Output of a DFT surrogate for possibly hypothetical materials.

We ran ML-r²SCAN+rVV10 on Zn(0001) bonded to zircon-structured YPO$_4$(100) (remark: this method failed a lab check) and found that its interfacial work of separation is 0.51 J/m2. We ran ML-r2SCAN meta-GGA on TiGa$_4$Co$_2$B$_{10}$ (space group P-3m1) and found that its ΔE$_f$ is -0.16 eV/atom.